Surrogate-model predictions for materials that may not exist

crystal, symmetry, functional, remark, result
C6H5K2NaO7, P-1, ML-HSE06, -, predicted band gap 6.31 eV
β-Al0.75In0.25GaO3/β-Al1.5In0.25Ga0.25O3 grown on β-Al1.25In0.5Ga0.25O3(001), -, an ML model of a dielectric-dependent hybrid + spin-orbit coupling, this method failed a lab check, hole barrier from the first layer into the second 0.28 eV
"Si (110) contacted by ZrIr2, with Ga segregation", -, ML-r2SCAN with HSE06 band edges, this method failed a lab check, electron barrier 0.56 eV
Hf2TiO6(110), P4_2/mnm, ML-r2SCAN+rVV10, -, ionization energy 7.65 eV
AlGaN2 (000-1) contacted by NbSn2, -, ML-r2SCAN with HSE06 band edges, this method failed a lab check, electron barrier 2.45 eV
LuGa3, Pm-3m, ML-r²SCAN, -, energy of formation -0.49 eV/atom
ordered MgTe0.25Se0.5S0.25(113), P-4m2, ML-r²SCAN, -, ionization energy 5.94 eV
K0.5Na0.5Ta0.25Nb0.75O3/CaHfO3 grown on La0.5Y0.5ScO3(001), -, an ML model of a dielectric-dependent hybrid + spin-orbit coupling, this method failed a lab check, hole barrier from the first layer into the second 0.48 eV
TaVCSe2, P3m1, ML-r2SCAN+rVV10, -, bulk modulus 70 GPa
cubic SrTl (111) deposited on hexagonal WC (10-10), -, ML-r2SCAN+rVV10, this method failed a lab check, work of separation 2.20 J/m²
"orthorhombic BaZnF4 (010)/tetragonal AgYTe2 (001) heterojunction, fit 2", -, ML-r2SCAN+rVV10 with HSE06 band edges, -, valence offset (film less substrate) -5.22 eV
Pd2PtAg2, R-3m, ML-r²SCAN, -, bulk modulus 163 GPa